Calculated results with some random noise added

Formula	Symmetry	Case	Functional	Remark	(2+/0) defect level below the bottom of the conduction band [eV]
N2 O1 Si2	Cmc2₁, #36	Al_{Si}-V_{N} associate	approximate HSE06 hybrid DFT	Al_Si–v_N(+2) can rearrange into a lower defect; Al_Si–v_N can rearrange into a lower defect	5.47